README: all listed values are machine-learned estimates of what the stated method would give and should not be cited as calculations or measurements. Some random noise has been added.

The interface segregation energy (lowest-energy interface site minus semiconductor bulk site) that surrogate r2SCAN assigns to the Se-on-Si substitution at the interface between HfB2 and Si(001) (remark: an idealized interface) is about -2.9 eV.
The predicted work of separation for an interface holding 1.2e15 atoms/cm² of F between Al(001) and aluminium diboride-type MgB2(10-11) (remark: not checked against measurements), using surrogate r2SCAN, is 0.8 J/m2.
Within the surrogate r2SCAN approximation, the segregation energy (dopant energy at the best interface site minus that inside the semiconductor) for Se occupying one Ge site sitting between the NiSi2 film and the Ge(110) surface (remark: an idealized interface) takes the value about -1.8 eV.
Note on S on a host lattice site at the interface that Si(001) forms with Pd (remark: an idealized interface): dopant segregation energy with surrogate r2SCAN is about -2.9 eV.
Evaluating the minimum segregation energy (interface minus semiconductor interior, at the most favourable site) for Cu at an interstitial site at the junction of Ni3Ge and Si(110) (remark: an idealized interface) with surrogate r2SCAN gives -1.5 eV.
Going by surrogate HSE06, the defect-defect binding energy for a complex of a single P atom replacing O and the Au_i defect at nearest-neighbour separation in ZrO2 (P21/c) (remark: all defects neutral) should be 1.62 eV.
Here the interface segregation energy (lowest-energy interface site minus semiconductor bulk site) for one S atom in place of a host Si atom at the NbRh3/Si(001) interface (remark: an idealized interface) is given by surrogate r2SCAN as -2.1 eV.
For a system consisting of the 1NN complex of W occupying one Al site with a vacancy on the O sublattice in rhombohedral LaAlO3, the surrogate HSE06 association energy (energy released on pairing, with all species neutral) is 0.6 eV.
Surrogate r2SCAN+rVV10 relaxed adhesion energy (work per area to split the interface, minimized over which surface keeps the impurity) for Cu(111) on cuprite-type Cu2O(111) with S at an areal density of 11.8 nm^-2 trapped beneath the film (remark: this method failed a lab check: a work of adhesion's change between two substrates): about 1.12 J/m2.
For a system consisting of substitutional Br on the Se site paired with Si substituting for Se at nearest-neighbour distance in WSe2 (P63/mmc), the surrogate HSE06 neutral binding energy (referenced to the two isolated neutral defects, positive if pairing is favoured) is 1.37 eV.
What does surrogate HSE06 give for the pair stabilization energy (energy saved by combining two neutral defects into a neutral complex) of Ni on the In sublattice paired with the V_O defect at nearest-neighbour distance in In2O3 (Ia-3)? 0.98 eV.
The work of adhesion (energy per area to part the interface into relaxed surfaces, leaving the impurity where the energy is lower) for Rh(111) on rutile-type IrO2(101) with 0.20 ML of Si where the two meet (remark: this method has passed no lab check, and failed one on pairs that react), according to surrogate r2SCAN+rVV10, is 2.2 J/m2.
The surrogate r2SCAN segregation energy per dopant atom for S occupying one Si site located at the SiGe(001)/Ca boundary (remark: an idealized interface) is about -3.3 eV.
The predicted work of separation for In(101) bonded to Hf-ended orthorhombic perovskite-type SrHfO3(101) with 12.8 B atoms per square nanometre in between (remark: not checked against measurements), using surrogate r2SCAN, is 1.0 J/m².
For a defect pair in Ge (Fd-3m) with Ti on the Ge sublattice next to substitutional Si (remark: all defects neutral), the pair binding energy at the surrogate HSE06 level of theory is 0.2 eV.
Note on Ag(111) bonded to HfO2(001) (baddeleyite structure) with Cl at 0.65 monolayer coverage in between (remark: not checked against measurements): work of separation after relaxation with surrogate r2SCAN is about 0.23 J/m2.
For the pair binding energy (energy of the isolated neutral defects minus that of the neutral pair) of Zr at an interstitial site in the first coordination shell of Li on a host lattice site in germanium, surrogate HSE06 yields 2.8 eV.
If you need the interstitial trapping energy for the vacancy-dopant cluster S4V in silicon after capturing the Mn_i defect (remark: all defects neutral), surrogate HSE06 gives about 0.8 eV.
